Crystal  Space group  System  Method  Remark  Result
LaRu4In  F-43m  -  ML-PBEsol with spin–orbit coupling  -  resistivity at 300 K 109 μΩ cm
InAlP2(001)/Pt3Zn interface  -  -  ML-r2SCAN meta-GGA  -  interface energy -0.10 J/m²
Ir(111)/molybdenum disilicide-structured MoSi2(110) interface  -  -  ML-r²SCAN+rVV10  this method failed a lab check  work of separation 5.07 J/m²
Pd2Cu3Zn4  C2/m  -  ML-r2SCAN meta-GGA  -  shear modulus 42.7 GPa
AgAlSnS4 (silver aluminum tin sulfide)  Imma, orthorhombic  -  ML-r2SCAN meta-GGA  -  formation energy -0.71 eV/atom
YCuSc4S8 (yttrium copper scandium sulfide)  R3m, rhombohedral  -  ML-GW (G₀W₀@r²SCAN)  -  predicted band gap 2.01 eV
NiVO3 (nickel vanadium oxide)  R-3, rhombohedral  -  ML-HSE06 hybrid DFT  -  predicted band gap 2.63 eV
(001) KHoTlGaO4 surface  P21212, orthorhombic  from the bulk band edges  ML-r2SCAN meta-GGA  4f levels left out  ionization potential 4.46 eV
MgCuO2 (magnesium copper oxide)  P3m1, trigonal  substitutional antimony impurity at the magnesium site (SbMg)  an ML model of the study of a defect (r²SCAN, against HSE06's band edges, with one trapped carrier's self-interaction removed)  further charges may be stable  defect's formation energy in mid-gap, under the growth that favours it 1.24 eV
La3CuHfS7  P63  -  ML-r2SCAN meta-GGA  -  electronic permittivity 7.11
BeSn2O5 (beryllium tin oxide)  Cmcm, orthorhombic  beryllium vacancy (VBe), in the growth limit that most favours this defect  ML-r²SCAN with HSE06 band edges  further charges may be stable  formation energy with Fermi level in mid gap 3.56 eV
Ti3O3N2  Cmcm, orthorhombic  substitutional tellurium impurity at the nitrogen site (TeN)  ML-DD-RSH-CAM  further charges may be stable  transition level above valence band (+1/0) 3.03 eV